Machine-learning estimates, not calculations

- Sr(001) on top of β-silicon nitride-type Si$_3$N$_4$(10$\bar{1}$0): surrogate r2SCAN+rVV10 (remark: this method failed its lab check) ideal work of separation (W$_{sep}$) 1.38 J/m^2
- Nb$_3$Te$_4$(10$\bar{1}$0) [P6$_3$/m] on a CaWO$_4$(001) [I4$_1$/a] substrate: surrogate r2SCAN+rVV10 (remark: this method failed a lab check: work of separation) separation work 0.84 J/m^2
- NdSe(100) [Fm$\bar{3}$m] on a Mg(10$\bar{1}$1) [P6$_3$/mmc] substrate: surrogate r2SCAN+rVV10 separation work 0.94 J/m^2
- VB(001) [Cmcm] on an YSi(010) [Cmcm] substrate: surrogate r2SCAN+rVV10 separation work 2.46 J/m^2
- Fm-3m ScSb(100) on Pnma SrHfO3(010): surrogate r2SCAN+rVV10 (remark: this method failed a lab check: work of separation) separation work 1.42 J/m^2
- SiC(100) [F$\bar{4}$3m] on a CdZnTe$_2$(001) [P$\bar{4}$m2] [zincblende (100)] substrate: surrogate r2SCAN+rVV10 separation work 2.04 J/m^2
- Ir(100) [Fm$\bar{3}$m] on a Cu(110) [Fm$\bar{3}$m] substrate: surrogate r2SCAN+rVV10 separation work 4.17 J/m^2
- Pm-3m TbMg(110) on P63/mmc Ru(0001): surrogate r2SCAN+rVV10 separation work 3.69 J/m^2
- CoPt(100) [P4/mmm] on a PtSi(100) [Pnma] substrate: surrogate r2SCAN+rVV10 separation work 3.92 J/m^2
- Ta$_5$B$_6$(010) [Cmmm] on a Li$_2$AgSb(100) [F$\bar{4}$3m] substrate: surrogate r2SCAN+rVV10 (remark: this method failed a lab check: work of separation) separation work 2.16 J/m^2
- Fm-3m VN(100) on P6/mmm ThNi2(10-11): surrogate r2SCAN+rVV10 separation work 2.27 J/m^2
- Ni$_3$Se$_2$(10$\bar{1}$1) [R32] on a Sn(110) [I4$_1$/amd] substrate: surrogate r2SCAN+rVV10 separation work 1.16 J/m^2